Estimates only: a machine-learned model predicted what each named method would give, and no value below is a calculation or measurement. Some random noise has been added.

The minimum segregation energy (interface minus semiconductor interior, at the most favourable site) that surrogate r2SCAN assigns to Bi substituting for Si where TaS2 meets Si(001) (remark: an idealized interface) is -2.0 eV.
The table lists the surrogate r2SCAN segregation energy (final minus initial energy as the dopant leaves the semiconductor interior for the best interface site) for Au at an interstitial site at the plane of contact between In and SiGe(001) (remark: an idealized interface) as -3.7 eV.
For B at a site normally held by Ge at the junction of Na and Ge(110) (remark: an idealized interface), surrogate r2SCAN gives the interface segregation energy as about -0.1 eV.
[surrogate r2SCAN] The segregation energy (negative when the best interface site is more stable than a site inside the semiconductor) for substitutional P on the Si site at the boundary between Si(001) and a film of Pd5B2 (relaxed from COD 1525620) (remark: an idealized interface) is -0.64 eV.
Here the interface segregation energy (lowest-energy interface site minus semiconductor bulk site) for an extra Au atom between lattice sites at the junction of VN and Si(110) (remark: an idealized interface) is given by surrogate r2SCAN as -1.5 eV.
At the surrogate r2SCAN level, the interface segregation energy (lowest-energy interface site minus semiconductor bulk site) for ZrH on Si(110) with substitutional Be on the Si site at the interface (remark: an idealized interface) is about -2.3 eV.
For an extra F atom between lattice sites at the boundary between Ge(001) and a film of Er3Si5 (AlB2 type with ordered vacancies) (remark: an idealized interface), the interface segregation energy (lowest-energy interface site minus semiconductor bulk site) expected from surrogate r2SCAN is -3.3 eV.
[surrogate r2SCAN] The segregation energy per atom (most stable interface position minus a position inside the semiconductor) for the Ca5Ge3/Si(110) interface with an interstitial N atom (remark: an idealized interface) is -2.4 eV.
The surrogate r2SCAN result for the segregation energy (final minus initial energy as the dopant leaves the semiconductor interior for the best interface site) of an extra Pt atom between lattice sites located at the Si(111)/WGe2 boundary (remark: an idealized interface) is about -1.9 eV.
Surrogate r2SCAN puts the interfacial segregation energy (energy at the preferred interface site, taking the semiconductor interior as zero) for one Be atom in place of a host Ge atom at the Ge(001) face beneath a layer of Er3Si5 (remark: an idealized interface) at -1.39 eV.
In surrogate r2SCAN, the interfacial segregation energy associated with vanadium at an interstitial site placed at the amorphous Zr0.9Al0.1O1.95-on-Si(001) interface (remark: an idealized interface; a learned potential made the glass) is -0.3 eV.
The interfacial dopant segregation energy obtained with surrogate r2SCAN for an interstitial S atom sitting between the ErSi (CrB type) film and the Si(110) surface (remark: an idealized interface) is about -2.7 eV.
Within the surrogate r2SCAN approximation, the segregation energy (final minus initial energy as the dopant leaves the semiconductor interior for the best interface site) for a substitutional P atom at the buried interface of ZrAg-covered Si(001) (remark: an idealized interface) takes the value -2.11 eV.
The surrogate r2SCAN interface segregation energy (referenced to the dopant inside the semiconductor, negative if the best interface site attracts it) for B on a host lattice site located at the Ge(001)/ZrSi2 boundary (remark: an idealized interface) is -0.7 eV.
Surrogate r2SCAN predicts the dopant segregation energy (positive if the dopant prefers the semiconductor interior to every interface site) for an interstitial Ni atom at the V3Si (A15)/Si(110) interface (remark: an idealized interface) to be -2.1 eV.
In the surrogate r2SCAN description of a substitutional Te atom at the interface of Ti3Au (relaxed from COD 1510314) on Si(001) (remark: an idealized interface), the segregation energy (dopant energy at the best interface site minus that inside the semiconductor) is -2.1 eV.
With exchange and correlation described by surrogate r2SCAN, the minimum segregation energy (interface minus semiconductor interior, at the most favourable site) for a substitutional B atom at the boundary between Si(111) and a film of Pt2Si (remark: an idealized interface) is 0.8 eV.
The value we adopt for the surrogate r2SCAN segregation energy per dopant atom of a substitutional C atom at the interface of SiGe(110) with an overlayer of ZrSi2 (remark: an idealized interface) is about -1.1 eV.
